These calculated values have been blurred a little, so none is exact

Q: What does approximate hybrid DFT (HSE06) give for interstitial H next to interstitial H in zinc-blende GaP in F-43m?
A: The binding energy (positive if they attract) (between neutral defects) is 2.77 eV.

Q: What does approximate hybrid DFT (HSE06) give for B on Ga's site next to Ga on As's site in zinc-blende GaAs in F-43m (remark: B_Ga–Ga_As can rearrange into a lower defect; at or just beyond a band edge in HSE06)?
A: The transition level above valence band (+2/+1) is 0 eV.

Q: What does approximate hybrid DFT (HSE06) give for a pair made of a substitutional O impurity at the N site and a substitutional Sc impurity at the Al site in wurtzite AlN in P6_3mc?
A: The binding energy (positive if they attract) (between neutral defects) is 0.73 eV.

Q: What does approximate hybrid DFT (HSE06) give for a pair made of a substitutional Ge impurity at the Ga site and a substitutional P impurity at the N site in wurtzite GaN in P6_3mc?
A: The binding energy (positive if they attract) (Ge_Ga(+1) + P_N(0) → Ge_Ga–P_N(+1)) is 0.1 eV.

Task: estimate the approximate DFT (r2SCAN) result for Mo migration by the interstitial mechanism in SiC in F-43m (3C, charge 0).
Answer: migration barrier (in all three dimensions) 1.49 eV

Q: What does approximate hybrid DFT (HSE06) give for a pair made of a substitutional Sr impurity at the Hf site and a substitutional Ti impurity at the Hf site in monoclinic HfO2 (remark: the host may rearrange around Sr_Hf–Ti_Hf(+1); a lower state of Sr_Hf–Ti_Hf(+1) may be missing; the host may rearrange around Sr_Hf–Ti_Hf(0))?
A: The transition level above valence band (+1/0) is 0.18 eV.

Task: estimate the approximate hybrid DFT (HSE06) result for a pair made of a substitutional Ge atom and a substitutional Zn atom in diamond cubic Si in Fd-3m.
Answer: binding energy (positive if they attract) (between neutral defects) 0.29 eV

Task: estimate the approximate DFT (r2SCAN) result for Au migration by the vacancy mechanism in Ag in Fm-3m (fcc, on Ag's site, paired with a vacancy of Ag).
Answer: migration barrier (in all three dimensions) 0.2 eV

Task: estimate the approximate hybrid DFT (HSE06) result for a pair made of a substitutional S impurity at the O site and an interstitial Li atom in beta-Ga2O3.
Answer: binding energy (positive if they attract) (between neutral defects) 0.03 eV

Q: What does approximate hybrid DFT (HSE06) give for a pair made of a substitutional La impurity at the Al site and an interstitial Cu atom in sapphire (Al2O3) (remark: La_Al–Cu_i(+2) is lower with its parts further apart)?
A: The binding energy (positive if they attract) (La_Al(0) + Cu_i(+2) → La_Al–Cu_i(+2)) is 0.06 eV.

Q: What does approximate hybrid DFT (HSE06) give for a pair made of a substitutional Ga impurity at the Cd site and a Cd-site vacancy in zinc-blende CdTe?
A: The binding energy (positive if they attract) (Ga_Cd(+1) + v_Cd(-2) → Ga_Cd–v_Cd(-1)) is 1.04 eV.

Q: What does approximate DFT (r2SCAN) give for interstitial S diffusion in WSe2 in P6_3/mmc (bulk 2H, neutral)?
A: The migration barrier (within the (0 0 1) plane) is 0.38 eV.

Task: estimate the approximate hybrid DFT (HSE06) result for a pair made of a substitutional Ge impurity at the La site and an O-site vacancy in A-La2O3.
Answer: binding energy (positive if they attract) (Fermi level at the conduction band's bottom) 0.85 eV

Task: estimate the approximate hybrid DFT (HSE06) result for a pair made of a substitutional C impurity at the N site and a substitutional P impurity at the Si site in β-Si3N4 (remark: some electrons of C_N–P_Si(-4) may be the host's own; C_N–P_Si(-4) may not be converged).
Answer: transition level above valence band (-2/-4) 5.21 eV

Task: estimate the approximate hybrid DFT (HSE06) result for an arsenic–boron divacancy in c-BAs (remark: v_As–v_B can rearrange into a lower defect; v_As(-1) can rearrange into a lower defect).
Answer: binding energy (positive if they attract) (Fermi level at the conduction band's bottom) 1.59 eV

Q: What does approximate DFT (r2SCAN) give for the Cl–vacancy pair moving on the O sublattice in SnO in P4/nmm (tetragonal, +1 charge state)?
A: The migration barrier (within the (0 0 1) plane) is 1.35 eV.